Estimates from a network trained on simulations for real and hypothetical materials.

We ran ML-r2SCAN+U on NiZnSb2O5 (P-1, no. 2) and found that its estimated Eg (direct) is 2.7 eV. When CaGa2O10Ge2 (C2/m, no. 12) is calculated with ML-r2SCAN+U, the estimated Eg (direct) is 3.1 eV. We ran ML-r2SCAN+rVV10 on Bi2Sb4O9 (Fdd2) and found that its estimated Eg (direct) is 2.6 eV. When HgBiO3 (R3, no. 146) is calculated with ML-r2SCANh, the estimated Eg (direct) is 2.1 eV. When VNa3O3Se (P21/m, no. 11) is calculated with ML-HSE, the estimated Eg (direct) is 4.0 eV. We ran ML-r²SCAN on YBa2F7 (C2/c, no. 15) and found that its estimated Eg (direct) is 7.8 eV. We ran ML-HSE on Na2WV2S6 (C2/m) and found that its estimated Eg (direct) is 1.2 eV. We ran ML-HSE on Ba2CdCl6 (C2/m) and found that its estimated Eg (direct) is 5.5 eV.